KBrO3 (11-20) on top of Si (111) by ML-r²SCAN+rVV10 with HSE06 band edges → hole barrier from KBrO3 into Si -2.42 eV
CaAc2TiO6 (P21/c) by ML-r2SCAN → low-frequency dielectric constant 36.5
Sc2P5SiB2 (P4/mbm), V_P[0], P-rich regime by ML-r2SCAN → energy of formation 1.30 eV
Be2Sn2AsN3(100) (C2), from the bulk band edges by ML-r2SCAN → ionisation energy 5.19 eV
Zr0.47H0.53 glass (ρ = 1.626 g/cm³) by ML-r²SCAN+rVV10 (remark: a learned potential made the glass) → ΔE_form -0.54 eV/atom
Na2Mn(CO3)2 (R-3), V_Mn[0], Mn-rich regime by ML-r²SCAN+U → energy of formation 4.89 eV
BaSnTeO6 (P-31c) by ML-HSE06 → estimated energy band gap 4.64 eV
Al3Nb3Au2 (R32) by ML-r2SCAN → ω_p 2.69 eV
boron lanthanum silicon oxynitride glass (La/(B+La+Si) = 0.27, Si/(B+La+Si) = 0.11, N/(N+O) = 0.24) by ML-r2SCAN (remark: a learned potential made the glass) → static dielectric constant ε_0 10.8
Bi2O3 (P21/c), Mo_Bi, growth conditions giving the lowest defect formation energy by ML-r²SCAN with HSE06 band edges (remark: further charges may be stable) → formation energy for E_F in the middle of the band gap 1.30 eV
Zr0.59Y0.19Ba0.15Al0.07O1.72 glass by ML-r²SCAN+rVV10 (remark: a learned potential made the glass) → tensile modulus 106 GPa
NiFeCrCoO6 (R3) by ML-r²SCANh → formation energy per atom -1.67 eV/atom